Machine-learning estimates (not calculations):

[ML-r²SCAN] La(TeO3)F (space group P21/c): estimated electronic band gap = 4.20 eV
[ML-HSE] HfPt6Zn (space group P4/mmm): estimated electronic band gap = 0.00 eV
[ML-r²SCAN] CuNi7Si8N16 (space group P1), neutral vacancy on the N sublattice (VN), nitrogen-rich environment: E_f = 1.69 eV
[ML-HSE] a-Ga7Si16As24S53 (remark: a learned potential made the glass): estimated Eg (without band tails) = 2.65 eV
[ML-r2SCAN+rVV10] Zn8In2Te2Se9 (space group Pbam), (010) surface, from the bulk band edges: ionisation energy = 5.67 eV
[ML-r²SCAN] Zr3InC (space group Cmcm): estimated electronic band gap = 0.00 eV
[an ML model of the study of adsorption in HSE06 (starting from r2SCAN+rVV10's structures)] BaSc2Se4 (space group Cmcm), (023) surface: HSE06 adsorption energy of O = 0.91 eV
[ML-r2SCAN+rVV10] CsEuTaS4 (space group P21/m), neutral vacancy on the S sublattice (VS), sulfur-rich environment: E_f = 3.96 eV
[ML-r²SCAN] amorphous SiO2/HfO2 with a mixed-oxide dipole layer (50% Dy, 50% Tl, 3.6×10¹⁴ cations/cm²) (remark: a learned potential made the glass; this method failed a lab check; the HfO2 is largely crystalline): threshold voltage shift ΔVth = -0.795 V
[ML-r2SCAN with HSE06 band edges] Ba2Bi2O2Te3 (space group C2/m), C substitutional on Bi (CBi) (remark: further charges may be stable): (0/-1) defect level above the top of the valence band = 0.33 eV
[ML-r2SCAN+rVV10] Rb17Bi2Rh7I6Br38 (space group P4/nmm): electron band mass = 1.11 m_e
[ML-HSE] amorphous As16Ge4S28Se52 (remark: a learned potential made the glass): estimated Eg (without band tails) = 2.45 eV
[ML-r2SCAN+rVV10] Rb2Cs2PuTe4 (space group C2/m): electron band mass = 7.9 m_e
[ML-r²SCAN] GaCuPd2 (space group I4/mmm): Drude plasma energy ħΩ_p = 6.92 eV
[ML-G0W0 with spin-orbit coupling] Fe2S3 (space group Imm2): estimated electronic band gap = 1.35 eV
[ML-r²SCAN] WFe6Ga2 (space group P-31m), (10-12) surface: surface energy per unit area = 2.19 J/m2